Machine-learning estimates, not calculations

- HfZrO$_4$ (Pc), tungsten atom occupying a zirconium lattice site neighboring a cadmium atom occupying a hafnium lattice site, ordered alloy structure: surrogate HSE (remark: shallow levels aren't counted) (3−/5−) transition level above the valence band 5.31 eV
- beta-Ga$_2$O$_3$, nitrogen at an interstitial site neighboring a nitrogen atom occupying an oxygen lattice site: ML-predicted HSE (remark: shallow levels aren't counted) (4+/3+) transition level above the valence band 0.69 eV
- zircon-type HfSiO$_4$, fluorine at an interstitial site neighboring a silicon antisite on the hafnium site: ML-HSE (remark: shallow levels aren't counted) acceptor ionization energy (0/−) 1.94 eV
- Ge-I, zinc on a lattice site neighboring tin on a lattice site: estimated HSE (remark: shallow levels aren't counted) (−/2−) double acceptor level above the valence band 0.18 eV
- monoclinic HfO$_2$, potassium at an interstitial site neighboring copper at an interstitial site: surrogate HSE (remark: shallow levels aren't counted) (2+/0) transition level above the valence band 4.53 eV
- bixbyite In$_2$O$_3$ (Ia-3), phosphorus atom occupying an oxygen lattice site neighboring a calcium atom occupying an indium lattice site: ML-HSE (remark: shallow levels aren't counted) (2+/0) transition level above the valence band 2.27 eV
- alpha-Al2O3 (R-3c), S on O's site next to Sr on Al's site: surrogate HSE (remark: shallow levels aren't counted) (4+/3+) transition level above the valence band 0.41 eV
- 4H-SiC, tin atom occupying a carbon lattice site neighboring a beryllium atom occupying a silicon lattice site: ML-predicted HSE (remark: shallow levels aren't counted) (2+/+) double donor level above the valence band 0.35 eV
- rutile GeO$_2$, selenium atom occupying an oxygen lattice site neighboring an antimony atom occupying a germanium lattice site: ML-predicted HSE (remark: shallow levels aren't counted) (2+/+) double donor level above the valence band 0.53 eV
- wurtzite GaN (P63mc), N on Ga's site next to interstitial Li: estimated HSE (remark: shallow levels aren't counted) (3+/2+) triple donor level above the valence band 0.2 eV
- 2H-WSe2 (P63/mmc), Ag on W's site next to Be on W's site: surrogate HSE (remark: shallow levels aren't counted) (2−/3−) triple acceptor level above the valence band 1.09 eV
- zircon-type ZrSiO$_4$, phosphorus atom occupying a silicon lattice site neighboring a beryllium atom occupying a silicon lattice site: ML-HSE (remark: shallow levels aren't counted) (−/3−) transition level above the valence band 6.1 eV
- wurtzite AlN (P6$_3$mc), sulfur atom occupying a nitrogen lattice site neighboring an iron atom occupying an aluminum lattice site: surrogate HSE (remark: shallow levels aren't counted) acceptor ionization energy (0/−) 5.57 eV
- h-BN (P63/mmc), Ag on B's site next to C on B's site: surrogate HSE (remark: shallow levels aren't counted) (+/0) donor level above the valence band 0.83 eV
- Cu$_2$O (Pn-3m), oxygen vacancy defect neighboring a strontium atom occupying a copper lattice site: ML-HSE (remark: shallow levels aren't counted) (+/−) transition level above the valence band 1.71 eV
- diamond (C), copper at an interstitial site neighboring chlorine at an interstitial site: estimated HSE (remark: shallow levels aren't counted) (+/0) donor level above the valence band 2.36 eV